Approximate values from a learned model for materials that may not exist (not first-principles results):

Crystal  Theory  Remark  Work of separation [J/m²]
Li(110)/C-terminated W₂C(110) (ζ-Fe2N structure) stack  ML-r²SCAN+rVV10  this method failed a lab check  2.5
Au(001)/TaB(101) (CrB structure) stack  ML-r²SCAN+rVV10  this method failed a lab check  3.1
W(110)/MgSiN₂(010) (β-NaFeO2 structure) stack  ML-r²SCAN+rVV10  this method failed a lab check  2.6
Ta(110)/PdCoO₂(011̄2) (delafossite structure) stack  ML-r²SCAN+rVV10  this method failed a lab check  4.1
Al₃Sc(111)/KCl(110) (rock salt structure) stack  ML-r²SCAN+rVV10  this method failed a lab check  0.4
Al(001)/Hf-terminated SrHfO₃(010) (orthorhombic perovskite structure) stack  ML-r²SCAN+rVV10  this method failed a lab check  1.2
Pb(001) on PbWO4(101) (scheelite structure)  ML-r²SCAN+rVV10  this method failed a lab check  0.3
Pt₃Sn(111)/Ta₂C(011̄2) (anti-CdI2 structure) stack  ML-r²SCAN+rVV10  this method failed a lab check  4.1
Au(001)/Si-terminated Mo₃Si(110) (A15 structure) stack  ML-r²SCAN+rVV10  this method failed a lab check  2.8
K(110) on SiC(11−20) (4H structure)  ML-r²SCAN+rVV10  this method failed a lab check  1.0
Cu(111)/Si-terminated La₂SiO₅(010) (X1 oxyorthosilicate structure) stack  ML-r²SCAN+rVV10  this method failed a lab check  0.8
Na(110)/Sn-terminated CaSnO₃(010) (orthorhombic perovskite structure) stack  ML-r²SCAN+rVV10  this method failed a lab check  1.6
Pt3Sn(111) on ZrC(110) (rock salt structure)  ML-r²SCAN+rVV10  this method failed a lab check  3.9
Cr(110)/CoSi₂(110) (fluorite structure) stack  ML-r²SCAN+rVV10  this method failed a lab check  4.4
Bi(0001)/LiTaO₃(101̄0) (lithium niobate structure) stack  ML-r²SCAN+rVV10  this method failed a lab check  0.3
NiAl(110)/LaScO₃(100) (orthorhombic perovskite structure) stack  ML-r²SCAN+rVV10  this method failed a lab check  1.4
TiAl(101)/YVO₄(100) (zircon structure) stack  ML-r²SCAN+rVV10  this method failed a lab check  1.4
Pd(001) on Y2Si2O7(110) (thortveitite structure)  ML-r²SCAN+rVV10  this method failed a lab check  1.1
Pb(111)/NaTaO₃(120) (orthorhombic perovskite structure) stack  ML-r²SCAN+rVV10  this method failed a lab check  0.3
Al(111)/TiO2-terminated SrTiO₃(001) (cubic perovskite structure) stack  ML-r²SCAN+rVV10  this method failed a lab check  1.3
In(101)/Pd₂Si(0001) (Fe2P structure) stack  ML-r²SCAN+rVV10  this method failed a lab check  2.1
Re(0001)/Sr-terminated SrVO₃(001) (cubic perovskite structure) stack  ML-r²SCAN+rVV10  this method failed a lab check  1.1
Al₃Sc(111)/KBr(110) (rock salt structure) stack  ML-r²SCAN+rVV10  this method failed a lab check  0.4
In(101)/C-terminated Ti₃AlC(001) (antiperovskite structure) stack  ML-r²SCAN+rVV10  this method failed a lab check  1.8
CuAu(101)/GaN(101̄0) (wurtzite structure) stack  ML-r²SCAN+rVV10  this method failed a lab check  1.7
Ga(010)/MgGa₂O₄(001) (spinel structure) stack  ML-r²SCAN+rVV10  this method failed a lab check  0.6
RuAl(110)/La-terminated La₂SiO₅(010) (X1 oxyorthosilicate structure) stack  ML-r²SCAN+rVV10  this method failed a lab check  1.1
Tl(0001)/PtSi(111) (MnP structure) stack  ML-r²SCAN+rVV10  this method failed a lab check  1.4
In(101)/IrO₂(101) (rutile structure) stack  ML-r²SCAN+rVV10  this method failed a lab check  2.1
Bi(0001)/LiYF₄(112) (scheelite structure) stack  ML-r²SCAN+rVV10  this method failed a lab check  0.2
Cu(111) on TiSi(210) (FeB structure)  ML-r²SCAN+rVV10  this method failed a lab check  3.0
CoAl(110)/Ga₂O₃(010) (β-gallia structure) stack  ML-r²SCAN+rVV10  this method failed a lab check  2.3